Approximate values from a learned model for known or invented materials (not calculations).

1. Ba2 F11 K1 Te2 in No. 119: ML-r2SCAN+U mean electron mass 2.41 electron masses